Formula; Theory; Result
Ag3Sn(001)/PrMg2(111), lattice match 3; ML-r²SCAN+rVV10; contact potential difference Φ(Ag3Sn) − Φ(PrMg2) 1.14 eV
Tc(10-10)/Ru(0001); ML-r²SCAN+rVV10; contact potential difference Φ(Tc) − Φ(Ru) -0.51 eV
P4132 Nb3Al2C(100) on Fm-3m TiN(100); ML-r²SCAN+rVV10; contact potential difference Φ(Nb3Al2C) − Φ(TiN) 1.17 eV
Sb2Te(0001)/Sr2Ru3O10(100); ML-r²SCAN+rVV10; contact potential difference Φ(Sb2Te) − Φ(Sr2Ru3O10) 0.35 eV
cubic La(111)/MoP2(010); ML-r²SCAN+rVV10; contact potential difference Φ(La) − Φ(MoP2) -1.59 eV
YMg(100)/HfB2(0001); ML-r²SCAN+rVV10; contact potential difference Φ(YMg) − Φ(HfB2) -3.14 eV
FeAl3Si2(001)/tetragonal YSi2(103); ML-r²SCAN+rVV10; contact potential difference Φ(FeAl3Si2) − Φ(YSi2) 0.30 eV
WB(001)/Pd2B(101), lattice match 4; ML-r²SCAN+rVV10; contact potential difference Φ(WB) − Φ(Pd2B) -0.49 eV
Ni3Sn4(001)/ScS(100); ML-r²SCAN+rVV10; contact potential difference Φ(Ni3Sn4) − Φ(ScS) 1.61 eV
tetragonal MoO2(100)/PtSn2(111); ML-r²SCAN+rVV10; contact potential difference Φ(MoO2) − Φ(PtSn2) 1.89 eV
Hf5Ge3(0001)/Y5Si3(0001); ML-r²SCAN+rVV10; contact potential difference Φ(Hf5Ge3) − Φ(Y5Si3) 0.39 eV
Pm-3m TmAu(110) on R-3c Zr3O(0001); ML-r²SCAN+rVV10; contact potential difference Φ(TmAu) − Φ(Zr3O) -0.80 eV